# ML estimates (not first-principles results)

We ran ML-r²SCAN on BaLiCsP2O7 (P2_1/c, #14) (at 300 kelvin) and found that its isotopically pure lattice thermal conductivity is 0.93 W/(m K).
We ran ML-r²SCAN+U on the (20-1) YbF3 surface (C2/c, #15) (from the bulk band edges) and found that its ionization potential is 8.63 eV.
When Cu as a dilute alloying solute in bcc Ta is calculated with ML-r²SCAN, the heat of solution from its element is 0.69 eV.
When Al2HgSi6Se2 (R-3m, #166) is calculated with ML-r²SCAN+rVV10, the bulk modulus is 43.8 GPa.